Surrogate-model predictions

When the 1NN complex of one Ru atom in place of a host Si atom with the Li interstitial in diamond cubic Si is calculated with estimated HSE06 (remark: shallow levels aren't counted), the E(+1/0) − E_VBM is 0.72 eV.
We ran ML-predicted HSE06 on a Sb atom occupying a C site beside an O_Si substitution in 4H-SiC (remark: shallow levels aren't counted) and found that its (+1/0) level measured from the valence band maximum is 2.22 eV.